Machine-learning estimates, not calculations

{"compound": "IrO2 (101) (P42/mnm)/HfN (100) (Fm-3m) junction", "method": "surrogate r2SCAN+rVV10", "ideal work of separation [J m⁻²]": 4.48}
{"compound": "TiO2 (110) (P42/mnm)/La2O3 (0001) (P-3m1) junction", "method": "surrogate r2SCAN+rVV10", "ideal work of separation [J m⁻²]": 1.7}
{"compound": "RuSb2 (010) (Pnnm)/OsSb2 (010) (Pnnm) junction", "method": "surrogate r2SCAN+rVV10", "ideal work of separation [J m⁻²]": 3.1}
{"compound": "V (110) on an OsB2 (210) substrate", "method": "surrogate r2SCAN+rVV10", "remark": "this method has passed no lab check, and failed one on pairs that react", "ideal work of separation [J m⁻²]": 5.22}